Formula & Symmetry & Functional & Hole effective mass [mₑ] \\
\hline
AgCrTiS4 & Cm & ML-DFT-r2SCAN & 0.57 \\